Surrogate-model predictions

crystal  functional  remark  separation work [J/m^2]
hexagonal LaGa2 (10-11)/orthorhombic Cu2GeTe3 (010)  surrogate r2SCAN+rVV10  -  1.3
I4/mcm CoSn2(100) on R-3c NdAlO3(0001)  surrogate r2SCAN+rVV10  this method failed a lab check: work of separation  0.6